Surrogate-model predictions

- Al3Sc(111)–boron nitride (110) (zinc blende structure) interface: ML-r2SCAN+rVV10 (remark: this method failed its lab check) interfacial cleavage energy 1.51 J/m^2
- Pnma CoB(110) on Fd-3m Ge(110): ML-r2SCAN+rVV10 (remark: this method failed a lab check: work of separation) work of separation (WoS) 3.21 J/m^2
- Pnma PtSi(101) on I-42d AgGaS2(110): ML-r2SCAN+rVV10 (remark: this method failed a lab check: work of separation) work of separation (WoS) 1.27 J/m^2
- AlInP2(100) [zincblende (110)] with an AlInAs2(112) [zincblende (110)] overlayer: ML-r2SCAN+rVV10 work of separation (WoS) 1.93 J/m^2
- Fm-3m TaN(100) on I-42d CuBSe2(110): ML-r2SCAN+rVV10 (remark: this method failed a lab check: work of separation) work of separation (WoS) 1.11 J/m^2
- tetragonal molybdenum dioxide (101) with an Ir3Ge7(110) overlayer: ML-r2SCAN+rVV10 work of separation (WoS) 1.61 J/m^2
- terbium monotelluride (100) with a tantalum nitride (10-10) [P-62m] overlayer: ML-r2SCAN+rVV10 work of separation (WoS) 2.26 J/m^2
- P63mc GaN(11-20) on I4/mmm Sr2ZnN2(001): ML-r2SCAN+rVV10 work of separation (WoS) 2.07 J/m^2
- P-3m1 ZrTe2(0001) on Fm-3m Pt(111): ML-r2SCAN+rVV10 work of separation (WoS) 1.29 J/m^2
- F-43m GaP(110) on P-31m BaSb2O6(10-11): ML-r2SCAN+rVV10 work of separation (WoS) 0.94 J/m^2
- cobalt disulfide (100) with a NbAu2(11-20) overlayer: ML-r2SCAN+rVV10 work of separation (WoS) 2.26 J/m^2
- P4/nmm ZrS(001) on Pnma CaSnO3(010): ML-r2SCAN+rVV10 (remark: this method failed a lab check: work of separation) work of separation (WoS) 1.09 J/m^2
- Zn3Mo2O9(001) with a sodium yttrium sulfide (0001) overlayer: ML-r2SCAN+rVV10 work of separation (WoS) 0.78 J/m^2
- lithium bromide (110) with a cadmium telluride (110) overlayer: ML-r2SCAN+rVV10 work of separation (WoS) 0.23 J/m^2
- gadolinium vanadate (100) with a niobium pentoxide (001) overlayer: ML-r2SCAN+rVV10 work of separation (WoS) 1.33 J/m^2
- platinum diphosphide (100) with a tetragonal hafnium oxide (001) overlayer: ML-r2SCAN+rVV10 work of separation (WoS) 1.23 J/m^2
- Fm-3m Ag(100) on P-3m1 Ti2O(10-10): ML-r2SCAN+rVV10 work of separation (WoS) 3.12 J/m^2
- InGaO3(0001) with a rubidium fluoride (100) overlayer: ML-r2SCAN+rVV10 work of separation (WoS) 0.48 J/m^2
- platinum(100) with a Mo3B2(100) overlayer: ML-r2SCAN+rVV10 work of separation (WoS) 5.34 J/m^2
- I4/mcm W2B(101) on Cmcm NiB(010): ML-r2SCAN+rVV10 work of separation (WoS) 4.58 J/m^2
- cubic gallium nitride (110) with a zirconium carbide (100) overlayer: ML-r2SCAN+rVV10 (remark: this method failed a lab check: work of separation) work of separation (WoS) 1.3 J/m^2
- NiSi3P4(102) with a lanthanum indate (001) overlayer: ML-r2SCAN+rVV10 work of separation (WoS) 1.48 J/m^2
- P213 CoSi(100) on Fm-3m ScN(100): ML-r2SCAN+rVV10 (remark: this method failed a lab check: work of separation) work of separation (WoS) 2.49 J/m^2
- bismuth telluride (0001) with a cadmium telluride (111)B overlayer: ML-r2SCAN+rVV10 work of separation (WoS) 0.34 J/m^2